# Learned estimates of DFT results for materials that may not exist

the Dy3Se2 (01-15) surface (space group R-3m, No. 166) was studied in ML-r2SCAN+rVV10, where its surface energy per unit area equals 0.93 J m⁻².

LiRh3 (space group Pm-3m, No. 221) was studied in ML-r2SCAN, quasi-harmonic to first order, where its mean linear thermal expansion coefficient at 300 K from r2SCAN equals 11.5 ×10⁻⁶ K⁻¹.

single-layer GaTe on a ZrTe2 electrode was studied in ML-r2SCAN+rVV10 with HSE06 band edges (remark: this method failed a lab check), where its n-type Schottky barrier equals 1.38 eV.

Within ML-RPBE, the Ni3AuBi8 (01-18) surface (space group R-3, No. 148) is found to have a RPBE ΔE_ads(*C) of 3.79 eV.

Within ML-r2SCAN, from the Fermi surface, Ce4CoGe3 (space group Pmm2, No. 25) is found to have a directionally averaged Drude plasma energy of 1.54 eV.

Within ML-r2SCAN+rVV10 with HSE06 band edges, antisite antimony on the gallium sublattice in GaAlSb2 (space group R3m, No. 160) (under the most favorable growth conditions for the defect) (remark: further charges may be stable) is found to have a formation energy for EF in the middle of the band gap of 1.56 eV.

Within an ML model of a dielectric-dependent hybrid + SOC, Ba0.5Sr0.5Sn0.25Ti0.75O3/K0.5Na0.5Ta0.75Nb0.25O3 on SrZrO3(001) (remark: this method failed a lab check) is found to have a valence band offset of Ba0.5Sr0.5Sn0.25Ti0.75O3 with respect to K0.5Na0.5Ta0.75Nb0.25O3 of 0.05 eV.

melt-quenched amorphous Sb-Ge (47 at.% Ge, balance Sb) was studied in ML-r2SCAN (remark: a learned potential made the glass), where its static dielectric constant equals 30.5.

melt-quenched amorphous S-Se (46 at.% Se, balance S) was studied in ML-r2SCAN+rVV10 (remark: a learned potential made the glass), where its Young's modulus of elasticity equals 10.6 GPa.

Within an ML model of the study of adsorption in HSE06+D4 (starting from r2SCAN+rVV10's structures), the HfTaAs2 (110) surface (space group P4/mmm, No. 123) is found to have a HSE06-D4 adsorption energy of CO of -1.57 eV.

Within ML-r2SCAN, amorphous ZrO2 with a largely disordered Ta3Be metal gate (remark: a learned potential made the glass; this method failed a lab check) is found to have an effective gate work function φm,eff of 3.73 eV.

Tm2CoGe2 (space group C2/m, No. 12) was studied in ML-r2SCAN, where its intrinsic resistivity at 300 K equals 76 uOhm cm.

Nb on Hf's site in HfO2 (space group Pca21) was studied in ML-HSE06 (remark: further charges may be stable), where its (0/-) charge transition level above the VBM equals 4.23 eV.

NaCl-type ThP(100)/cubic BAs(110) was studied in ML-r2SCAN+rVV10 with HSE06 band edges (remark: this method failed a lab check), where its n-type Schottky barrier equals 1.41 eV.

PbO_x-inserted amorphous SiO2/HfO2 was studied in ML-r2SCAN (remark: a learned potential made the glass; this method failed a lab check; the HfO2 is largely crystalline), where its Vt shift equals -0.914 V.

Within ML-r2SCAN+rVV10, P-3m1 HfS2(0001) on Pnma Ca2SiO4(100) (remark: this method failed a lab check) is found to have a work of interfacial separation of 0.34 J m⁻².